Estimates for ideal, clean interfaces

{"compound": "Ag3Sn(001) (Pmmn) on top of CsH(110) (Fm-3m)", "method": "ML-estimated r2SCAN+rVV10", "remark": "this method failed a lab check: work of separation", "work of separation [J/m²]": 0.74}
{"compound": "TaIrTe4(001) (Pmn2_1) on top of ZnS(10-10) (P6_3mc)", "method": "ML-estimated r2SCAN+rVV10", "remark": "this method failed a lab check: work of separation", "work of separation [J/m²]": 0.44}
{"compound": "PdCoO2(0001) (R-3m) on top of Bi2Ir2O7(110) (Fd-3m)", "method": "ML-estimated r2SCAN+rVV10", "work of separation [J/m²]": 3.17}
{"compound": "P63/mmc Os(10-10) on Fm-3m K2Pt(111)", "method": "ML-estimated r2SCAN+rVV10", "remark": "this method failed a lab check: work of separation", "work of separation [J/m²]": 1.8}
{"compound": "PdTe2(0001) (P-3m1) on top of HfMo2(111) (Fd-3m)", "method": "ML-estimated r2SCAN+rVV10", "work of separation [J/m²]": 2.9}
{"compound": "NbPd3(001) (I4/mmm) on top of Ti(10-11) (P6_3/mmc)", "method": "ML-estimated r2SCAN+rVV10", "work of separation [J/m²]": 5.03}
{"compound": "P4132 Nb3Al2C(110) on P213 PdGa(110)", "method": "ML-estimated r2SCAN+rVV10", "work of separation [J/m²]": 3.5}
{"compound": "ScNi2(110) (Fd-3m) on top of GeTe(11-20) (R3m)", "method": "ML-estimated r2SCAN+rVV10", "remark": "this method failed a lab check: work of separation", "work of separation [J/m²]": 2.76}
{"compound": "MoSi2(101) (I4/mmm) on top of Mo2B(101) (I4/mcm)", "method": "ML-estimated r2SCAN+rVV10", "work of separation [J/m²]": 4.21}
{"compound": "Ni(111) (Fm-3m) on top of CaZnF4(112) (I4_1/a)", "method": "ML-estimated r2SCAN+rVV10", "remark": "this method failed a lab check: work of separation", "work of separation [J/m²]": 0.93}
{"compound": "Pnma TlAgTe(100) on P4/nmm PrOI(001)", "method": "ML-estimated r2SCAN+rVV10", "work of separation [J/m²]": 0.21}
{"compound": "Cu3Au(111)/BaWO4(001) (scheelite structure) interface", "method": "ML-estimated r2SCAN+rVV10", "remark": "this method failed a lab check: a work of adhesion's change between two substrates", "work of separation [J/m²]": 0.58}
{"compound": "VB2(10-11) (P6/mmm) on top of AlSb(110) (F-43m)", "method": "ML-estimated r2SCAN+rVV10", "remark": "this method failed a lab check: work of separation", "work of separation [J/m²]": 1.31}
{"compound": "Sr(001)/HfC(001) (rock salt structure) interface", "method": "ML-estimated r2SCAN+rVV10", "remark": "this method has passed no lab check, and failed one on pairs that react", "work of separation [J/m²]": 1.24}
{"compound": "Pa-3 PdAs2(110) on Im-3 IrAs3(110)", "method": "ML-estimated r2SCAN+rVV10", "remark": "this method failed a lab check: work of separation", "work of separation [J/m²]": 1.77}
{"compound": "Pm-3n V3Sn(100) on F-43m AlP(100)", "method": "ML-estimated r2SCAN+rVV10", "remark": "this method failed a lab check: work of separation", "work of separation [J/m²]": 3.09}